(011) BaMgNi2 surface [Pmma, #51] | ML-r²SCAN | work function Φ 2.49 eV
CdZn4TeSe4 [I-4m2] | ML-r2SCAN+rVV10 | formation energy per atom -0.74 eV per atom